Estimates from a network trained on simulations for possibly hypothetical materials:

Crystal & Space group & System & Functional & Remark & Formation energy with the Fermi level at midgap [eV] \\
\hline
C17H20N2O & P1 & H on N's site, in the growth that favours it most & ML-r2SCAN with HSE06 band edges & further charges may be stable & 0.58 \\